Machine-learning estimates, not calculations

[surrogate r2SCAN+rVV10] tetragonal FePd (101)/monoclinic Pt3Si (10-1) junction: work of separation = 3.26 J/m²
[surrogate r2SCAN+rVV10] Cmcm TlI(010) on I4/mmm Ba4Sb2O(101): work of separation = 0.55 J/m²
[surrogate r2SCAN+rVV10] P212121 Ag2SiO3(001) on P63/m LaBr3(11-20): work of separation = 0.82 J/m²
[surrogate r2SCAN+rVV10] CsCl-type NdHg (110)/cubic CoSi (110) junction: work of separation = 2.5 J/m²